Rough figures, taken from calculations and perturbed at random

Task: estimate the approximate HSE result for the complex formed by an Al atom occupying a Sn lattice site and a N atom occupying an O lattice site in rutile tin dioxide (space group P42/mnm) (remark: Al_Sn–N_O(+3) has rearranged away from the named sites; N_O(+4) may not be converged; the host may rearrange around N_O(+4)).
Answer: binding energy of the complex (Al_Sn^-1 + N_O^+4 → (Al_Sn-N_O)^+3, positive means attraction) 4.24 eV

Task: estimate the approximate HSE result for the complex formed by an In atom occupying a Ga lattice site and a Mg atom occupying a Ga lattice site in cubic gallium arsenide.
Answer: binding energy of the complex (neutral pair from neutral constituents, positive means attraction) 0.42 eV